Estimates, from a fitted model

For each compound: ML-estimated volume per atom [Å³/atom]; ML-estimated highest phonon frequency [THz]; ML-estimated Debye temperature [K]; ML-estimated melting temperature T_m [kelvins]
Pt₅F₁₂: 13.57, 17, 220, 840
CeSbAu₂: 23.2, 4.4, 166, 1400
Li₂SrMgCl₂O₈: 12.76, 30, 406, 900
B3Mo3H15N3O4: 8.67, 87, 371, 630
monoclinic H₆IrC₅I₄BrO₂ (P2₁/c, No. 14): 19.52, 94, 144, 520
HF₅SBrN₃Cl: 16.43, 71, 153, 230
MnC₄O₆: 13.18, 57, 343, 720
AsC₃NCl₂O₃: 17.98, 63, 190, 410
ZnTaLiO₄: 11.07, 24, 427, 1600
Na₂Zn₃O₁₃W₃: 12.90, 28, 325, 1200
ScLiBa₂B₄O₁₀: 12.09, 43, 420, 1500
Co4Re4SiH12O22: 10.32, 73, 353, 940
Sr₉H₂F₂N₂S₂: 22.4, 22, 292, 1400
H₁₃RuB₅Br₂O₂: 11.13, 93, 253, 450
Ga₀.₂Cu₃.₈O₆H₆Cl₂: 10.80, 88, 348, 820
Cs3Ba2NbN4: 26.2, 23, 164, 1200